Please note that all values here are machine-learned estimates of the indicated method's results, not actual calculations or measurements. Some random noise has been added.

For Sn(100) on MoSi-ended Mo3Si(001) (A15 structure) with 9.5e14 atoms/cm² of B where the two meet (remark: this method has passed no lab check, and failed one on pairs that react), ML-r2SCAN+rVV10 gives the relaxed work of separation (impurity left on the energetically preferred surface) as 1.1 J/m2.
Entry for the Cd(0001)/FeSi-type RhSi(001) interface after the addition of S at 0.87 monolayer coverage (remark: not checked against measurements): ML-r2SCAN relaxed separation work (lower of the values for leaving the impurity on the film or on the substrate) = 0.3 J/m².
When Bi(0001) deposited over 0.57 ML of O on W-ended tungsten carbide-type WC(0001) (remark: not checked against measurements) is treated with ML-r2SCAN, the relaxed separation work (lower of the values for leaving the impurity on the film or on the substrate) is 0.7 J/m2.
The relaxed work of adhesion for the Cd(0001)/V-ended SrVO3(001) (cubic perovskite structure) interface after the addition of Cl at an areal density of 13.0 nm^-2 (remark: not checked against measurements), according to ML-r2SCAN, is 0.7 J/m².
